formula, symmetry, functional, magnetic moment per atom [μB/atom]
ZnSi2O5, "P2/c, #13", ML-HSEsol, 0.000